Learned estimates of DFT results (not calculations).

We ran ML-r2SCAN+rVV10 on zinc diiodide in P4_2/nmc (at 300 K) and found that its percent of lattice heat conduction due to interband phonon tunneling is 3.3.
When CaMnTeO6 in P312 (at 300 K) is calculated with ML-r2SCAN+U, the percent of lattice heat conduction due to interband phonon tunneling is 1.3.